orthorhombic Au2BaF8 (I222) / ML-r2SCAN / shear modulus μ: 10.5 GPa
hexagonal Zr5Ti16Ge3O3 (P63/mcm) / ML-r2SCAN / shear modulus μ: 83 GPa
monoclinic GaNiSnPO5F2 (P21) / ML-r2SCAN+rVV10 / shear modulus μ: 37.6 GPa
Sb2Fe2Se (R-3m) / ML-r2SCAN+D4 / shear modulus μ: 23.1 GPa
C12H18MnO14S2 (P-1) / ML-r2SCAN+U+rVV10 / shear modulus μ: 10.9 GPa
tetragonal KAgMgSnSe4 (P-42c) / ML-r2SCAN+rVV10 / shear modulus μ: 14.1 GPa
rhombohedral Rh5AuGa4 (R-3m) / ML-r2SCAN / shear modulus μ: 70 GPa
MgVSiO5 (P1) / ML-r2SCAN+U / shear modulus μ: 72 GPa
orthorhombic Li3Zr8Ta2Te11 (Pca21) / ML-r2SCAN / shear modulus μ: 45.4 GPa
SrZrAu2Zn (I-4m2) / ML-r2SCAN / shear modulus μ: 21.0 GPa
PbSnSe3 (Pbam) / ML-r2SCAN / shear modulus μ: 13.7 GPa
VNi4P2 (P42/mnm) / ML-r2SCAN / shear modulus μ: 85 GPa
tetragonal Si3Se2 (I4/mmm) / ML-r2SCAN+rVV10 / shear modulus μ: 30.3 GPa
monoclinic CoScZrO5 (P21/c) / ML-r2SCAN+U / shear modulus μ: 80 GPa
SrBi2S4 (Imma) / ML-r2SCAN+rVV10 / shear modulus μ: 22.5 GPa
cubic NiGaSb (F-43m) / ML-r2SCAN / shear modulus μ: 37.3 GPa
CaLaRh2 (P4/mmm) / ML-r2SCAN / shear modulus μ: 28.8 GPa
orthorhombic VRhIrZn (Pmmm) / ML-r2SCAN / shear modulus μ: 101 GPa
orthorhombic Sr3HfIn4PdPt2 (Cmm2) / ML-r2SCAN / shear modulus μ: 27.4 GPa
NaHf11Sc2N14 (I4/m) / ML-r2SCAN / shear modulus μ: 181 GPa
orthorhombic K8Al5Ge7Bi7S36 (Fmm2) / ML-r2SCAN / shear modulus μ: 14.5 GPa
trigonal La4PtGa3 (P-3) / ML-r2SCAN / shear modulus μ: 16.9 GPa
SrCa12Mg6 (R-3) / ML-r2SCAN / shear modulus μ: 9.4 GPa
rhombohedral Pt16Si15P (R3) / ML-r2SCAN / shear modulus μ: 57 GPa
monoclinic Cu2Mo2S3O3F4 (P21/m) / ML-r2SCAN / shear modulus μ: 20.9 GPa
trigonal Cs5Mg2Cu3Ge5S20 (P3) / ML-r2SCAN / shear modulus μ: 9.8 GPa
monoclinic MnSnSe3 (P21/m) / ML-r2SCAN+rVV10 / shear modulus μ: 17.2 GPa
orthorhombic Lu3HgSn6 (Cmmm) / ML-r2SCAN+rVV10 / shear modulus μ: 32.3 GPa
tetragonal WRu4Al3 (I4/mmm) / ML-r2SCAN / shear modulus μ: 132 GPa
trigonal Mg15Mn16RuO48 (P31c) / ML-r2SCAN / shear modulus μ: 88 GPa
SnTeSe4 (P2/m) / ML-r2SCAN+rVV10 / shear modulus μ: 18.3 GPa
tetragonal PmPd2Au4 (I4/mmm) / ML-r2SCAN / shear modulus μ: 35.0 GPa